| crystal | symmetry | system | method | remark | E$_{vac}$ − E$_{VBM}$ [eV] |
|---|---|---|---|---|---|
| CaZrF6 | Cmme | (023) surface, from the bulk band edges | ML-HSE06 hybrid DFT | - | 10.9 |
| Ba$_3$O$_2$S(010) surface | Cc, monoclinic | from the bulk band edges | ML-HSE06 hybrid DFT | - | 3.9 |
| Ho$_2$Cu(SO$_4$)$_2$(TeO$_3$)$_2$(010) surface | P$\bar{1}$, triclinic | from the bulk band edges | ML-r2SCAN meta-GGA | 4f levels left out | 6.9 |
| P2Se2S | R-3m | (0001) surface, from the bulk band edges | ML-r2SCAN+rVV10 | - | 5.1 |
| Ge$_2$O$_3$(101) surface | Immm, orthorhombic | from the bulk band edges | ML-r2SCAN+U | - | 5.8 |
| Na$_2$Ca$_2$Si$_5$O$_{13}$(001) surface | P$\bar{1}$, triclinic | from the bulk band edges | ML-HSE06 hybrid DFT | - | 7.6 |
| ZnSiTe(010) surface | P2$_1$/c, monoclinic | from the bulk band edges | ML-HSE06 hybrid DFT | - | 4.9 |
| ZnMoO$_3$F$_2$(10$\bar{1}$) surface | P2$_1$/m, monoclinic | from the bulk band edges | ML-r2SCAN meta-GGA | - | 8.7 |
| SnSi$_2$Te$_6$(001) surface | C2/c, monoclinic | from the bulk band edges | ML-r2SCAN meta-GGA | - | 5.1 |
| Ba$_3$CoF$_8$(102) surface | I4/mmm, tetragonal | from the bulk band edges | ML-r2SCAN meta-GGA | - | 5.6 |
| KCuAlF$_6$(101) surface | Pnma, orthorhombic | from the bulk band edges | ML-HSE06 hybrid DFT | - | 8.2 |
| Ba$_2$NF(110) surface | Fd$\bar{3}$m, cubic | from the bulk band edges | ML-HSE06 hybrid DFT | - | 2.2 |
| FeSbO$_2$F$_2$(110) surface | I$\bar{4}$2m, tetragonal | from the bulk band edges | ML-r2SCAN meta-GGA | - | 6.6 |
| Pb2CaSO6 | Fm-3m | (111) surface, from the bulk band edges | ML-HSE06 hybrid DFT | - | 5.1 |
| NiP$_2$TeO$_8$(011) surface | P$\bar{1}$, triclinic | from the bulk band edges | ML-HSE06 hybrid DFT | - | 8.8 |
| ordered Ga$_{0.5}$Al$_{0.5}$P(110) surface | Pmc2$_1$, orthorhombic | from the bulk band edges | ML-r2SCAN meta-GGA | - | 5.6 |
| K2Ag4Te3 | C2/m | (10-1) surface, from the bulk band edges | ML-HSE06 hybrid DFT | - | 4.1 |
| Ac$_2$FeGaO$_6$(0001) surface | R32, rhombohedral | from the bulk band edges | ML-HSE06 hybrid DFT | - | 5.6 |
| Sc$_3$AsO$_6$(21$\bar{3}$4) surface | R$\bar{3}$, rhombohedral | from the bulk band edges | ML-HSE06 hybrid DFT | - | 5.3 |
| yttrium scandate(20$\bar{1}$) surface | C2/c, monoclinic | from the bulk band edges | ML-HSE06 hybrid DFT | - | 7.2 |
| Li3GeSb3Te7 | P3m1 | (0001) surface, from the bulk band edges | ML-HSE06 hybrid DFT | - | 4.6 |
| LaYGe$_2$O$_7$(010) surface | Imma, orthorhombic | from the bulk band edges | ML-r2SCAN meta-GGA | - | 6.4 |
| AuAlO$_2$(10$\bar{1}$4) surface | P6$_3$/mmc, hexagonal | from the bulk band edges | ML-HSE06 hybrid DFT | - | 5.5 |
| InAlO4 | Cmcm | (100) surface, from the bulk band edges | ML-HSE06 hybrid DFT | - | 7.8 |